## amorphous P56Se19Sn25
ML-r²SCAN+rVV10 results
remark: a learned potential made the glass
formation energy per atom: -0.03 eV/atom

## a-Si₂₀.₃Ge₁₀.₂In₃.₄O₆₆.₁
ML-r²SCAN+rVV10 results
remark: a learned potential made the glass
formation energy per atom: -2.46 eV/atom

## amorphous Ni80W14Ti6
ML-DFT (r2SCAN) results
remark: a learned potential made the glass
formation energy per atom: 0.03 eV/atom

## amorphous Si60P21Co19 oxide
ML-r²SCAN+rVV10 results
remark: a learned potential made the glass
formation energy per atom: -2.67 eV/atom